Neither calculated nor measured, every value below is a machine-learned model's estimate of what the named method would find. Some random noise has been added.

Surrogate hybrid DFT (HSE06) binding energy E$_{b}$ for neutral defects (energy cost of separating the pair) for Ge$_\text{Al}$–S$_\text{As}$ in AlAs: 0.0 eV.
Within surrogate hybrid DFT (HSE06), the E_b (> 0 is attractive) for neutral defects for Co on B's site next to S on N's site in h-BN (P63/mmc) comes to about 3.6 eV.
Density functional theory with surrogate hybrid DFT (HSE06) puts the pairing energy for neutral defects (energy released on pairing) for Au on Ge's site next to interstitial Li in diamond-cubic Ge (Fd-3m) at 0.9 eV.
Using surrogate DFT (r2SCAN), we find that the interface segregation energy for an interstitial F atom at the boundary between Si (100) and a film of Os (remark: an idealized interface) is about -1.1 eV.
